Predictions of a model fitted to DFT for real and hypothetical materials.

## RuAl (110) on a cubic perovskite-structured KMgF3 (110) substrate
ML-r2SCAN+rVV10 with HSE06 band edges results
φBn: 3.31 eV

## Ag(111) on Si-ended La2SiO5(010) (X1 oxyorthosilicate structure)
ML-r2SCAN+rVV10 with HSE06 band edges results
φBn: 2.43 eV

## Os (0001) on a rhombohedral trifluoride-structured AlF3 (01−12) substrate
ML-r2SCAN+rVV10 with HSE06 band edges results
φBn: 2.42 eV

## Ir (001) on a rutile-structured MgF2 (100) substrate
ML-r2SCAN+rVV10 with HSE06 band edges results
φBn: 3.59 eV

## Pd(111) on Y2SiO5(−111) (X2 oxyorthosilicate structure)
ML-r2SCAN+rVV10 with HSE06 band edges results
φBn: 3.69 eV

## K(110) on SiO2(0001) (quartz structure)
ML-r2SCAN+rVV10 with HSE06 band edges results
φBn: 0.63 eV

## Na (110) on a spinel-structured MgAl2O4 (001) substrate
ML-r2SCAN+rVV10 with HSE06 band edges results
φBn: 1.74 eV

## Ni (001) on a wurtzite-structured AlN (10−10) substrate
ML-r2SCAN+rVV10 with HSE06 band edges results
φBn: 3.22 eV

## TiAl(101) on ZrSiO4(100) (zircon structure)
ML-r2SCAN+rVV10 with HSE06 band edges results
φBn: 1.66 eV

## RuAl(110) on YF3(010) (β-YF3 structure)
ML-r2SCAN+rVV10 with HSE06 band edges results
φBn: 3.68 eV

## La(001) on ZrO2-ended BaZrO3(001) (cubic perovskite structure)
ML-r2SCAN+rVV10 with HSE06 band edges results
φBn: 0.17 eV

## Ta (110) on a GeO2 (0001) (quartz type) substrate
ML-r2SCAN+rVV10 with HSE06 band edges results
φBn: 0.72 eV